Estimates for ideal, clean interfaces

Q: What does ML-estimated r2SCAN+rVV10 give for YNi₂(100) [Fd3̄m] grown on Al(110) [Fm3̄m]?
A: The work of interfacial separation is 3.5 J m-2.

Q: What does ML-estimated r2SCAN+rVV10 give for Os(0001) [P6₃/mmc] grown on PtCoO₂(112̄0) [R3̄m]?
A: The work of interfacial separation is 3.17 J m-2.